Output of a DFT surrogate for real and hypothetical materials (not calculations):

ML-r2SCAN+rVV10 run on Ga2GeSe (space group I-42d), neutral Se vacancy, Se-rich finished: energy of formation = 3.58 eV
ML-DFT (r2SCAN) run on Ca2CuAg3 (space group Fmmm), (100) surface finished: work function Φ = 3.17 eV
ML-r2SCAN+rVV10 run on H7C9S2O3F3 (space group P-1), (021) surface finished: ionization potential = 5.96 eV
ML-hybrid DFT (HSE06) run on melt-quenched amorphous Se94Si6 (remark: a learned potential made the glass) finished: estimated gap without tail states = 2.31 eV